crystal  symmetry  system  method  E_surf [J/m^2]
Ti₂AsBe (110) surface  P4/mmm  -  ML-r²SCAN  1.41
SnSiCN (010) surface  Pmc2₁  -  ML-r²SCAN+rVV10  0.67
Hf8O5  R-3m  (01-15) surface  ML-r²SCAN  1.81
calcium metaplumbate (CaPbO₃)  R3c  (112̄0) slab  ML-r²SCAN+U  1.17
BaCaCu2Si2O8  P-1  (001) surface  ML-r²SCAN  0.73
Sn₃Ti₅Si₂O₂₀ (101) surface  P2  -  ML-r²SCAN  1.21
ZrPtSn (210) surface  Pnma  -  ML-GGA-PBEsol  1.43
molybdenum trioxide (MoO₃)  Ima2  (411) slab  ML-r²SCAN+U  0.45